Surrogate-model predictions for materials that may not exist:

a-HfSiAlO$_{x}$N$_{y}$ (Hf:Si:Al = 67:25:8, O:N = 39:61) was studied in ML-r2SCAN with HSE06's shift (remark: a learned potential made the glass; this method failed a lab check), where its estimated Tauc gap equals 3.4 eV.
Within ML-r2SCAN+rVV10, Sn$_{2}$Cd$_{2}$Te$_{3}$S (C2) (calculated at 300 K) is found to have an isotopically pure lattice thermal conductivity of 1.1 W/(m K).